Surrogate-model predictions

ZnS (F-43m), +2 state of the Pd interstitial, zinc-blende by surrogate r2SCAN -> migration energy 0.83 eV